Properties predicted by machine learning (not simulated directly).

compound	space group	system	theory	remark	result
CaSc₂B₁₀O₁₉	#5	calcium hopping between interstitial positions, ion charge: 2, path: the easiest	ML-HSE06 on a learned potential's paths	-	migration barrier 1.82 eV
Cu₂ZnSiTe₄(001) deposited on cubic CdSe(110)	-	-	ML-r2SCAN+rVV10 with HSE06 band edges	-	valence offset (film less substrate) 1.26 eV
CaV₄Se₈	#216	europium-on-calcium substitution (Eu_Ca)	ML-r2SCAN+rVV10 with HSE06 band edges	further charges may be stable	transition level above valence band (+1/0) 0.72 eV
Sc₂VFeCo₈	#147	-	ML-r2SCAN	-	bulk modulus 154 GPa
Ti₄AlB₄	#71	-	ML-r2SCAN	-	plasma frequency 3.33 eV
CoMn2(PO4)3	P-1	-	ML-r2SCAN+U	-	hole mass 3.3 m_e
Os₂TiAl	#225	-	ML-r2SCAN	-	plasma frequency 5.43 eV
Ni₂In contact on CdSe(0001̄)	-	-	ML-r2SCAN with HSE06 band edges	this method failed a lab check	electron barrier 0.07 eV
Na2MgBr4	P21/m	-	ML-r2SCAN+U+rVV10	-	mean electron mass 0.35 m_e
Mg2SiO4	I4/mmm	O vacancy	ML-r2SCAN with HSE06 band edges	further charges may be stable	transition level above valence band (+1/0) 3.79 eV
amorphous SiO2/HfO2 with an oxide layer of 75% Y and 25% Pm	-	-	ML-r2SCAN	a learned potential made the glass; this method failed a lab check; the HfO2 is largely crystalline	threshold shift -0.435 V
Co(0001)/Sr-terminated SrZrO₃(101)	-	-	ML-r2SCAN+rVV10 with HSE06 band edges	-	electron barrier 1.70 eV
Mg2MnO4	Imma	F on O's site, in the growth that favours it most	ML-r2SCAN with HSE06 band edges	further charges may be stable	formation energy with Fermi level in mid gap -0.13 eV
V₃B₄(001)/Sr₃Bi₄(100) [Fdd2], lattice match 3	-	-	ML-r2SCAN+rVV10	this method failed a lab check	work of separation 2.20 J/m²
Pm-3m NdCd(110) on Pmmn CuTe(001)	-	-	ML-r2SCAN+rVV10	this method failed a lab check	work of separation 1.40 J/m²
2L-LuPdP₂Se₆	-	-	ML-r2SCAN+rVV10	this method failed a lab check	work of separation 0.274 J/m²